These calculated values have been blurred a little, so none is exact

With approximate HSE06, we obtain for N substituting for O next to a Li_i interstitial in monoclinic HfO2 [P21/c] a distance of the +3/+2 level below the conduction band of 4.76 eV.
Calculations on a complex of the V_N defect and Li at a site normally held by Al at nearest-neighbour separation in wurtzite AlN with approximate HSE06 yield a thermodynamic +2/+1 level above the valence band of 0.2 eV.